Estimated by a model fitted to DFT

{"compound": "zinc-blende GaAs", "system": "Cl_i-Fe_i pair", "method": "ML-estimated HSE06", "pair binding energy at total charge +1 [eV]": 0.56}
{"compound": "crystalline InGaZnO4, with Ga and Zn ordered in rows", "system": "complex of Ge at an In site and a Sn atom occupying a Ga site", "method": "ML-estimated HSE06", "charge-neutral pair binding energy [eV]": -0.29}
{"compound": "2H-AlN", "system": "Li substituting for Al paired with a missing Al atom", "method": "ML-estimated HSE06", "association energy for Li_Al(-2) + v_Al(0) → Li_Al–v_Al(-2) [eV]": 0.23}
{"compound": "alpha-Al2O3", "space_group": "R-3c", "system": "Se occupying one O site next to Y at a site normally held by Al", "method": "ML-predicted HSE06", "complex binding energy, Se_O(+2) + Y_Al(0) → Se_O–Y_Al(+2) [eV]": 0.75}
{"compound": "polar orthorhombic HfO2", "system": "complex of F on the O site and a C interstitial", "method": "ML-estimated HSE06", "binding energy (positive if they attract) (Fermi level at mid-gap) [eV]": -0.21}
{"compound": "silicon", "system": "Cl_i-Mn_i complex", "method": "ML-estimated HSE06", "binding energy of the neutral pair [eV]": 1.31}
{"compound": "ZrSiO4", "space_group": "I41/amd", "system": "complex of hafnium on the zirconium site and substitutional magnesium on the silicon sublattice", "method": "estimated HSE06", "fixed-charge binding energy (q = +2) [eV]": 0.23}
{"compound": "cubic BAs", "space_group": "F-43m", "system": "P_As-N_i complex", "method": "ML-predicted HSE06", "binding energy (positive if they attract) (P_As(0) + N_i(0) → P_As–N_i(0)) [eV]": 0.57}
{"compound": "β-Ga2O3", "system": "Ti on Ga's site next to interstitial C", "method": "ML-estimated HSE06", "stabilization energy of the pair in Ti_Ga(+1) + C_i(+2) → Ti_Ga–C_i(+3) [eV]": -0.78}
{"compound": "monoclinic ZrO2", "system": "first-neighbour pair formed by the Te_O substitutional defect and Ti at a site normally held by Zr", "method": "surrogate HSE06", "defect-pair binding energy for Te_O(0) + Ti_Zr(-1) → Te_O–Ti_Zr(-1) [eV]": 0.86}
{"compound": "4H-SiC", "system": "La on C's site next to Zn on C's site", "method": "ML-HSE06", "complex binding energy with E_F at the conduction band's bottom [eV]": -0.31}
{"compound": "molybdenite (MoS2)", "space_group": "P63/mmc", "system": "Ta_Mo-Ti_Mo pair", "method": "surrogate HSE06", "complex binding energy for total charge -3 [eV]": -1.01}
{"compound": "alpha-GaN", "system": "single W atom replacing Ga immediately neighbouring a single W atom replacing Ga", "method": "ML-predicted HSE06", "pair binding energy for a Fermi level at the valence band's top [eV]": -3.64}
{"compound": "rutile GeO2", "system": "nearest-neighbour pair of P substituting for O and a single Be atom replacing Ge", "method": "ML-estimated HSE06", "binding energy (positive if they attract) (Be_Ge(-2) + P_O(0) → Be_Ge–P_O(-2)) [eV]": 0.49}
{"compound": "diamond-cubic Ge", "space_group": "Fd-3m", "system": "substitutional zinc on the germanium sublattice paired with zinc at a germanium site", "method": "surrogate HSE06", "charge-conserving binding energy for Zn_Ge(-2) + Zn_Ge(-2) → Zn_Ge–Zn_Ge(-4) [eV]": -1.45}
{"compound": "BN", "space_group": "F-43m", "system": "Ga_B substitution paired with a H interstitial", "method": "ML-HSE06", "association energy for Ga_B(0) + H_i(-1) → Ga_B–H_i(-1) [eV]": 0.63}
{"compound": "zinc-blende CdTe", "system": "Y on Cd's site next to interstitial N", "method": "ML-predicted HSE06", "fixed-charge binding energy for Y_Cd(+1) + N_i(+1) → Y_Cd–N_i(+2) [eV]": 0.01}
{"compound": "bulk 2H-WS2", "system": "nearest-neighbor pair of a carbon atom at an interstitial site and beryllium substituting for tungsten", "method": "ML-predicted HSE06", "binding energy (positive if they attract) (Be_W(-1) + C_i(+2) → Be_W–C_i(+1)) [eV]": 3.18}
{"compound": "low quartz (SiO2)", "system": "Cd_Si-Sn_Si complex", "method": "ML-predicted HSE06", "binding energy in the neutral charge state [eV]": 0.52}
{"compound": "orthorhombic Si2N2O", "system": "Ge-on-Si substitution and Na substituting for Si on neighbouring sites", "method": "estimated HSE06", "defect-pair binding energy for Ge_Si(-2) + Na_Si(-3) → Ge_Si–Na_Si(-5) [eV]": -2.12}
{"compound": "MgO", "space_group": "Fm-3m", "system": "nearest-neighbour configuration of Sn substituting for Mg and a single H interstitial", "method": "estimated HSE06", "binding energy associated with Sn_Mg(+1) + H_i(-1) → Sn_Mg–H_i(0) [eV]": 1.52}
{"compound": "HfZrO4", "space_group": "Pc", "system": "Al on Zr's site next to W on Hf's site, an ordered alloy", "method": "ML-predicted HSE06", "binding energy (positive if they attract) (Al_Zr(-1) + W_Hf(+2) → Al_Zr–W_Hf(+1)) [eV]": 0.68}
{"compound": "beta-Si3N4", "system": "complex of the C_Si substitutional defect and Se substituting for N at nearest-neighbour separation", "method": "estimated HSE06", "reaction energy gain for C_Si(-2) + Se_N(+1) → C_Si–Se_N(-1) [eV]": 3.53}
{"compound": "zinc-blende GaSb", "system": "S in place of one Sb atom next to substitutional Ta on the Ga sublattice", "method": "ML-HSE06", "binding energy (positive if they attract) (Fermi level at the valence band's top) [eV]": 0.34}